Machine-learning estimates, not calculations

Task: estimate the ML-predicted r2SCAN+rVV10 result for the hexagonal Zr5Al3C(10-10)/pyrite-type CuS2(100) interface.
Answer: work of separation 4.3 J/m²

Q: What does ML-predicted r2SCAN+rVV10 give for the γ-Li3PO4(100)/wurtz-stannite Cu2CdSiS4(110) interface?
A: The work of separation is 0.4 J/m².

Task: estimate the ML-predicted r2SCAN+rVV10 result for the rock-salt LiH(100)/cubic CuBr(100) interface.
Answer: work of separation 0.6 J/m²

Task: estimate the ML-predicted r2SCAN+rVV10 result for P4/mmm MnIr(112) on R-3 ZnTiO3(10-14) (remark: this method failed a lab check: work of separation).
Answer: work of separation 1.9 J/m²

Q: What does ML-predicted r2SCAN+rVV10 give for the tetragonal Nb5Te4(110)/orthorhombic Co2Si(100) interface?
A: The work of separation is 2.7 J/m².

Q: What does ML-predicted r2SCAN+rVV10 give for P63/mmc TaS2(0001) on P6/mmm YSi2(10-10)?
A: The work of separation is 0.7 J/m².

Q: What does ML-predicted r2SCAN+rVV10 give for Cmcm BaPd(010) on Pnnm PtGe2(010)?
A: The work of separation is 1.6 J/m².

Task: estimate the ML-predicted r2SCAN+rVV10 result for a Li(110) coating on VN(001) (remark: this method has passed no lab check, and failed one on pairs that react).
Answer: work of separation 1.9 J/m²

Q: What does ML-predicted r2SCAN+rVV10 give for the rock-salt ThSe(100)/monoclinic As2Se3(010) interface (remark: this method failed a lab check: work of separation)?
A: The work of separation is 1.7 J/m².

Q: What does ML-predicted r2SCAN+rVV10 give for CoAl(110) on Y2SiO5(−111) (X2 oxyorthosilicate structure) (remark: this method failed a lab check: a work of adhesion's change between two substrates)?
A: The work of separation is 1.1 J/m².

Q: What does ML-predicted r2SCAN+rVV10 give for the CrB-type TaB(111)/tetragonal AgInSe2(110) interface (remark: this method failed a lab check: work of separation)?
A: The work of separation is 1.7 J/m².

Task: estimate the ML-predicted r2SCAN+rVV10 result for the rhombohedral NiS(11-20)/fluorite-type NiSi2(110) interface.
Answer: work of separation 1.9 J/m²

Task: estimate the ML-predicted r2SCAN+rVV10 result for the α2-Ti3Al(0001)/fcc Th(100) interface.
Answer: work of separation 2.8 J/m²

Q: What does ML-predicted r2SCAN+rVV10 give for the cubic Sr3SnO(100)/cubic RbCl(100) interface (remark: this method failed a lab check: work of separation)?
A: The work of separation is 0.3 J/m².

Task: estimate the ML-predicted r2SCAN+rVV10 result for Pnma TiB(001) on R3m RbIO3(11-20) (remark: this method failed a lab check: work of separation).
Answer: work of separation 5.9 J/m²

Q: What does ML-predicted r2SCAN+rVV10 give for the orthorhombic CaZrO3(010)/orthorhombic Sr2Nb2O7(010) interface?
A: The work of separation is 1 J/m².